# Estimates from a network trained on simulations (not simulated directly)

Within ML-RPBE, the TiTh4S3(1 0 4) surface (P4/mmm) is found to have an adsorption energy of S by RPBE of -3.00 eV.

amorphous Si82Sc13Al5 oxide was studied in ML-r2SCAN (remark: a learned potential made the glass), where its formation energy equals -3.00 eV/atom.

CaHg4Ge2Bi10 (I41/amd) was studied in ML-r2SCAN, where its resistivity at 300 K equals 105 μΩ cm.

the PbAg2P2(0 1 0) surface (Cmcm) was studied in ML-r2SCAN, where its work function equals 4.06 eV.